## Bi2Te5O13 [R3m]
ML-r2SCAN and r2SCAN+rVV10 results
static k value: 24.3

## SrNd2O4 [Pnma]
ML-DFT-r2SCAN results
static k value: 25.3

## CaY4Ti4O15 [P3c1]
ML-DFT-HSE06 results
static k value: 62.2

## Ni3Bi2TeO9 [P-3c1]
ML-DFT-r2SCAN results
static k value: 22.4